{"formula": "a-Hf0.7Dy0.3O1.85/1L WS2 interface", "xc": "ML-r2SCAN with hybrid band edges", "remark": "a learned potential made the glass; this method failed a lab check; 4f levels left out", "conduction band discontinuity (Hf0.7Dy0.3O1.85 relative to WS2) [eV]": 2.43}
{"formula": "a-Sc0.6Mg0.4O1.3/1L WS2 interface", "xc": "ML-r2SCAN with hybrid band edges", "remark": "a learned potential made the glass; this method failed a lab check", "conduction band discontinuity (Sc0.6Mg0.4O1.3 relative to WS2) [eV]": 2.76}
{"formula": "a-La0.8Nd0.2O1.5/GaN interface", "xc": "ML-r2SCAN with hybrid band edges", "remark": "a learned potential made the glass; this method failed a lab check; 4f levels left out", "conduction band discontinuity (La0.8Nd0.2O1.5 relative to GaN) [eV]": 1.62}
{"formula": "a-Si0.9Ge0.1O2/Ge interface", "xc": "ML-r2SCAN with hybrid band edges", "remark": "a learned potential made the glass; this method failed a lab check", "conduction band discontinuity (Si0.9Ge0.1O2 relative to Ge) [eV]": 3.96}
{"formula": "a-Si0.8Ra0.2O1.8/GaN interface", "xc": "ML-r2SCAN with hybrid band edges", "remark": "a learned potential made the glass; this method failed a lab check", "conduction band discontinuity (Si0.8Ra0.2O1.8 relative to GaN) [eV]": 3.18}
{"formula": "a-La0.8Nb0.2O1.7/1L MoS2 interface", "xc": "ML-r2SCAN with hybrid band edges", "remark": "a learned potential made the glass; this method failed a lab check", "conduction band discontinuity (La0.8Nb0.2O1.7 relative to MoS2) [eV]": 3.44}
{"formula": "a-Sn0.6Al0.4N1.2/SiGe interface", "xc": "ML-r2SCAN with hybrid band edges", "remark": "a learned potential made the glass; this method failed a lab check", "conduction band discontinuity (Sn0.6Al0.4N1.2 relative to SiGe) [eV]": -0.34}
{"formula": "amorphous Al0.6Si0.4O0.38N0.88 on SiGe", "xc": "ML-r2SCAN with hybrid band edges", "remark": "a learned potential made the glass; this method failed a lab check", "conduction band discontinuity (Al0.6Si0.4O0.38N0.88 relative to SiGe) [eV]": 1.82}
{"formula": "amorphous Ho0.9Si0.1O1.55 on 4H-SiC", "xc": "ML-r2SCAN with hybrid band edges", "remark": "a learned potential made the glass; this method failed a lab check; 4f levels left out", "conduction band discontinuity (Ho0.9Si0.1O1.55 relative to 4H-SiC) [eV]": 0.27}
{"formula": "a-P2Zr2O9/4H-SiC interface", "xc": "ML-r2SCAN with hybrid band edges", "remark": "a learned potential made the glass; this method failed a lab check", "conduction band discontinuity (P2Zr2O9 relative to 4H-SiC) [eV]": 2.02}
{"formula": "a-Al0.9Zn0.1O1.45/1L MoS2 interface", "xc": "ML-r2SCAN with hybrid band edges", "remark": "a learned potential made the glass; this method failed a lab check", "conduction band discontinuity (Al0.9Zn0.1O1.45 relative to MoS2) [eV]": 2.05}
{"formula": "a-Al0.5La0.5O1.29N0.14/1L WS2 interface", "xc": "ML-r2SCAN with hybrid band edges", "remark": "a learned potential made the glass; this method failed a lab check", "conduction band discontinuity (Al0.5La0.5O1.29N0.14 relative to WS2) [eV]": 2.89}
{"formula": "a-SiO1.22P0.52/1L MoTe2 interface", "xc": "ML-r2SCAN with hybrid band edges", "remark": "a learned potential made the glass; this method failed a lab check", "conduction band discontinuity (Si1O1.22P0.52 relative to MoTe2) [eV]": 1.87}
{"formula": "a-Hf0.8Si0.2O1.22N0.52/GaN interface", "xc": "ML-r2SCAN with hybrid band edges", "remark": "a learned potential made the glass; this method failed a lab check", "conduction band discontinuity (Hf0.8Si0.2O1.22N0.52 relative to GaN) [eV]": 1.51}
{"formula": "a-Mg0.7La0.3O0.84N0.21/4H-SiC interface", "xc": "ML-r2SCAN with hybrid band edges", "remark": "a learned potential made the glass; this method failed a lab check", "conduction band discontinuity (Mg0.7La0.3O0.84N0.21 relative to 4H-SiC) [eV]": -0.38}
{"formula": "amorphous Al0.6Ti0.4O1.7 on Ge7Sn", "xc": "ML-r2SCAN with hybrid band edges", "remark": "a learned potential made the glass; this method failed a lab check", "conduction band discontinuity (Al0.6Ti0.4O1.7 relative to Ge7Sn) [eV]": 2.13}
{"formula": "a-SiO1.22N0.52/Ge interface", "xc": "ML-r2SCAN with hybrid band edges", "remark": "a learned potential made the glass; this method failed a lab check", "conduction band discontinuity (Si1O1.22N0.52 relative to Ge) [eV]": 3.77}
{"formula": "a-Ta0.7Si0.3O2.35/InGaAs2 interface", "xc": "ML-r2SCAN with hybrid band edges", "remark": "a learned potential made the glass; this method failed a lab check", "conduction band discontinuity (Ta0.7Si0.3O2.35 relative to InGaAs2) [eV]": 2.22}
{"formula": "a-Ti0.8Hf0.2O1.45N0.36/1L WS2 interface", "xc": "ML-r2SCAN with hybrid band edges", "remark": "a learned potential made the glass; this method failed a lab check", "conduction band discontinuity (Ti0.8Hf0.2O1.45N0.36 relative to WS2) [eV]": 0.11}
{"formula": "a-Al0.9Hf0.1O1.55/1L MoTe2 interface", "xc": "ML-r2SCAN with hybrid band edges", "remark": "a learned potential made the glass; this method failed a lab check", "conduction band discontinuity (Al0.9Hf0.1O1.55 relative to MoTe2) [eV]": 1.61}
{"formula": "a-Ta0.8Nb0.2O1.52N0.65/1L WSe2 interface", "xc": "ML-r2SCAN with hybrid band edges", "remark": "a learned potential made the glass; this method failed a lab check", "conduction band discontinuity (Ta0.8Nb0.2O1.52N0.65 relative to WSe2) [eV]": -0.24}
{"formula": "a-Y0.7Nb0.3O1.8/Ge interface", "xc": "ML-r2SCAN with hybrid band edges", "remark": "a learned potential made the glass; this method failed a lab check", "conduction band discontinuity (Y0.7Nb0.3O1.8 relative to Ge) [eV]": 2.03}
{"formula": "a-Si0.6Al0.4O0.72N0.72/SiGe3 interface", "xc": "ML-r2SCAN with hybrid band edges", "remark": "a learned potential made the glass; this method failed a lab check", "conduction band discontinuity (Si0.6Al0.4O0.72N0.72 relative to SiGe3) [eV]": 2.66}
{"formula": "amorphous Ca0.7Si0.3O1.11N0.12 on monolayer WS2", "xc": "ML-r2SCAN with hybrid band edges", "remark": "a learned potential made the glass; this method failed a lab check", "conduction band discontinuity (Ca0.7Si0.3O1.11N0.12 relative to WS2) [eV]": 2.94}
{"formula": "a-Si0.8Mg0.2O1.8/4H-SiC interface", "xc": "ML-r2SCAN with hybrid band edges", "remark": "a learned potential made the glass; this method failed a lab check", "conduction band discontinuity (Si0.8Mg0.2O1.8 relative to 4H-SiC) [eV]": 2.63}
{"formula": "a-Si0.9Hf0.1O2/InP interface", "xc": "ML-r2SCAN with hybrid band edges", "remark": "a learned potential made the glass; this method failed a lab check", "conduction band discontinuity (Si0.9Hf0.1O2 relative to InP) [eV]": 4.41}
{"formula": "a-Ta0.9Ge0.1O2.45/Si interface", "xc": "ML-r2SCAN with hybrid band edges, after melting in r2SCAN", "remark": "this method failed a lab check", "conduction band discontinuity (Ta0.9Ge0.1O2.45 relative to Si) [eV]": 0.68}
{"formula": "a-TaLaO4/1L WSe2 interface", "xc": "ML-r2SCAN with hybrid band edges", "remark": "a learned potential made the glass; this method failed a lab check", "conduction band discontinuity (TaLaO4 relative to WSe2) [eV]": 1.96}
{"formula": "a-B0.6Ta0.4O1.9/4H-SiC interface", "xc": "ML-r2SCAN with hybrid band edges", "remark": "a learned potential made the glass; this method failed a lab check", "conduction band discontinuity (B0.6Ta0.4O1.9 relative to 4H-SiC) [eV]": 0.92}
{"formula": "a-Sm0.9B0.1O1.5/GaN interface", "xc": "ML-r2SCAN with hybrid band edges", "remark": "a learned potential made the glass; this method failed a lab check; 4f levels left out", "conduction band discontinuity (Sm0.9B0.1O1.5 relative to GaN) [eV]": 1.46}
{"formula": "a-HfO1.22N0.52/1L WSe2 interface", "xc": "ML-r2SCAN with hybrid band edges", "remark": "a learned potential made the glass; this method failed a lab check", "conduction band discontinuity (Hf1O1.22N0.52 relative to WSe2) [eV]": 1.23}
{"formula": "amorphous B2Ba2O5 on monolayer WSe2", "xc": "ML-r2SCAN with hybrid band edges", "remark": "a learned potential made the glass; this method failed a lab check", "conduction band discontinuity (B2Ba2O5 relative to WSe2) [eV]": 2.97}